Estimates, from a fitted model

ML-estimated bulk modulus [GPa]
NbPd12, 199
Lu2Si1.9Ge0.1O7, 173
BaZnH4O4, 38.3
NaTiGe2O6, 94
NiAl2, 122
cubic Ti0.6Cr0.4 (Im-3m), 139
GdPd3B0.4224Si0.0176, 146
Co4V2O9, 133
NaBi3(ClO2)2, 48.1
Sr2Zn0.39Fe0.61Te0.89O6, 144
Zn0.88Be0.12Te, 53
Ce0.98Tm0.02Te1.95, 60
Na2YbInO4, 103
CoGeS3 (C2/c), 37.2
SrFePF, 76
Rh2(MoO4)3, 43.1
DySiO3, 148